Learned estimates of DFT results (not simulated directly):

Q: What does ML-r2SCAN+rVV10 with HSE06 band edges give for cubic iron(100)/rhombohedral Ca2PI(0001) (remark: this method failed a lab check)?
A: The n-type barrier height is 0.79 eV.

Task: estimate the ML-r2SCAN result for the (110) face of La3Sc2S7 (lanthanum scandium sulfide) (space group I4/mmm).
Answer: surface energy σ 0.61 J m-2

Q: What does ML-r2SCAN give for the neutral V(Co) defect in ScCoB2 (scandium cobalt boride) (space group Pnma) (cobalt chemical potential at its upper limit)?
A: The energy of formation is 2.08 eV.

Q: What does ML-r2SCAN give for intermetallic Ni2Cu (space group I41/amd)?
A: The electrical resistivity at 300 K is 4.01 micro-ohm cm.